SrBi2O4 in C2/m by ML-r2SCAN+rVV10 and r2SCAN → highest polar LO phonon frequency 654 1/cm
B16H13N3 in P-1 by ML-r2SCAN+rVV10 shifted to the HSE06 gap → 589 nm absorption coefficient due to k-conserving transitions 0.0 per μm
Ba6Sr3Mg3Se8S4 in P-1 by ML-r2SCAN and r2SCAN+rVV10 → highest polar LO phonon frequency 369 1/cm
Ca3Lu4O9 in R32 by ML-HSE06 → refractive index (RI) 1.87
ordered Ta0.75Nb0.25V2 in P3m1 by ML-r²SCAN → plasmonic figure of merit −ε′/ε″ at 633 nm 0.00
BiLi3S4 in I-42m by ML-r²SCAN → stiffness coefficient c33 45 GPa
D019 Ti3Al (0001) on tetragonal CuGaSe2 (110) by ML-r2SCAN+rVV10 → potential step due to the interface dipole -0.13 eV
ScPtAs in P2_1/c by ML-r²SCAN → ρ × λ (worst axis) 188 ×10⁻¹⁶ Ω m²
Bi4Sb2S9 in C2/c by ML-r2SCAN+rVV10 → formation energy with SOC -0.31 eV per atom
La31V4Fe2 in P-6m2 by ML-r²SCAN → volume-normalized absorption cross section of a small nanosphere in water (400–700 nm) 14.4 μm²/μm³
Si2TeAu in P3m1 by ML-r²SCAN → atomic volume 24.3 A^3/atom
LaCo3Si2 in Imm2 by ML-r²SCAN → DOS at the Fermi level 0.344 per eV per atom